orthorhombic NaNi2FeO4 (space group Cmmm), (021) surface / ML-RPBE / adsorption energy of H2O by RPBE: -0.40 eV
orthorhombic Cu3Sb2 (space group Ibam), (110) surface / an ML model of the study of adsorption in HSE06+D4 (starting from r2SCAN's structures) / adsorption energy of O by HSE06+D4: 1.37 eV
perovskite CaPbO3, (121) surface / an ML model of the study of adsorption in HSE06+D4 (starting from r2SCAN's structures) / adsorption energy of OH by HSE06+D4: 0.95 eV
hexagonal Sn32P21N3 (space group P-62m), (11-21) surface / ML-r2SCAN / adsorption energy of OH by r2SCAN: -0.70 eV
cubic InC2 (space group Pm-3m), (211) surface / ML-r2SCAN / adsorption energy of OH by r2SCAN: -0.36 eV
orthorhombic MgMn2Pd3 (space group Pmmm), (011) surface / an ML model of the study of adsorption in HSE06 (starting from r2SCAN's structures) / adsorption energy of H2O by HSE06: -0.64 eV
orthorhombic PdCr2O6 (space group Cmmm), (221) surface / an ML model of the study of adsorption in HSE06 (starting from r2SCAN's structures) / adsorption energy of S by HSE06: 0.27 eV
rhombohedral Co3Ni4 (space group R-3m), (01-18) surface / an ML model of the study of adsorption in HSE06 (starting from r2SCAN's structures) / adsorption energy of N by HSE06: -0.15 eV
tetragonal Li2Al7O2N6F (space group I-4m2), (001) surface / ML-RPBE / adsorption energy of C by RPBE: 4.79 eV
tetragonal HfNaGeFe (space group P4/nmm), (112) surface / ML-RPBE / adsorption energy of O by RPBE: -1.91 eV
rhombohedral MnV3C4 (space group R-3m), (01-15) surface / ML-RPBE / adsorption energy of C by RPBE: 2.50 eV
rhombohedral Sc5Mn3Fe4Ni6 (space group R3m), (10-10) surface / an ML model of the study of adsorption in HSE06 (starting from r2SCAN's structures) / adsorption energy of H by HSE06: -1.05 eV
orthorhombic Ga2TlAs3 (space group Pmn21), (010) surface / an ML model of the study of adsorption in HSE06+D4 (starting from r2SCAN+rVV10's structures) / adsorption energy of O by HSE06+D4: 1.61 eV
trigonal CdMnSO6 (space group P312), (0001) surface / an ML model of the study of adsorption in HSE06 (starting from r2SCAN's structures) / adsorption energy of H2O by HSE06: -1.08 eV
MgAg7Au (space group P42/m), (100) surface / ML-RPBE / adsorption energy of OH by RPBE: -0.35 eV
orthorhombic CoNiSiP (space group Pmc21), (021) surface / ML-BEEF-vdW, on RPBE's structures / adsorption energy of CH3 by BEEF-vdW: 0.12 eV
Sr2Ta5N8 (space group P2/m), (001) surface / an ML model of the study of adsorption in HSE06 (starting from r2SCAN's structures) / adsorption energy of OH by HSE06: -1.85 eV
MgCrRu2 (space group Fm-3m), (210) surface / ML-BEEF-vdW, on RPBE's structures / adsorption energy of OH by BEEF-vdW: -1.17 eV
Zn5Pd3 (space group Cmmm), (001) surface / an ML model of the study of adsorption in HSE06+D4 (starting from r2SCAN's structures) / adsorption energy of OH by HSE06+D4: -0.37 eV
tetragonal TiNb5Sn2 (space group P-4m2), (210) surface / an ML model of the study of adsorption in HSE06 (starting from r2SCAN+rVV10's structures) / adsorption energy of H by HSE06: -1.24 eV
monoclinic CdV2O6 (space group C2/c), (110) surface / an ML model of the study of adsorption in HSE06 (starting from r2SCAN's structures) / adsorption energy of CO by HSE06: -0.06 eV
Rh2S3 (space group Pmmn), (001) surface / ML-r2SCAN / adsorption energy of CH3 by r2SCAN: 0.54 eV
tetragonal CuIn2Y (space group P4/mmm), (111) surface / an ML model of the study of adsorption in HSE06 (starting from r2SCAN's structures) / adsorption energy of CH3 by HSE06: 0.61 eV
orthorhombic Fe2Co3Ga (space group Cmmm), (010) surface / ML-BEEF-vdW, on RPBE's structures / adsorption energy of H by BEEF-vdW: -0.49 eV